Within ML-r²SCAN, a single nickel impurity atom in calcium metal (space group Im-3m) is found to have an E_sol relative to the pure solute element of 0.74 eV.